{"compound": "Ni6Pd2Pt", "space_group": "P42/mnm", "system": "(110) surface", "method": "ML-r²SCAN", "surface energy per unit area [J m-2]": 1.92}
{"compound": "Ca10Pt7Si3", "space_group": "P63/mcm", "system": "(10-10) surface", "method": "ML-r²SCAN", "surface energy per unit area [J m-2]": 0.86}
{"compound": "CeCr4P4", "space_group": "P42/n", "system": "(001) surface", "method": "ML-r²SCAN", "surface energy per unit area [J m-2]": 1.30}
{"compound": "BiPO4(11-1) slab", "space_group": "C2/c", "method": "ML-r²SCAN", "surface energy per unit area [J m-2]": 0.52}
{"compound": "Ba3Ti2O7", "space_group": "P21/c", "system": "(11-2) surface", "method": "ML-r²SCAN+rVV10", "surface energy per unit area [J m-2]": 0.95}
{"compound": "Fe4Ni15Si", "space_group": "P4/mmm", "system": "(112) surface", "method": "ML-r²SCAN", "surface energy per unit area [J m-2]": 2.33}
{"compound": "Sr2Cu2Cd2S5(31-1) slab", "space_group": "C2/m", "method": "ML-r²SCAN+rVV10", "surface energy per unit area [J m-2]": 0.58}
{"compound": "CuInSe2(11-20) slab", "space_group": "R3m", "method": "ML-r²SCAN", "surface energy per unit area [J m-2]": 0.33}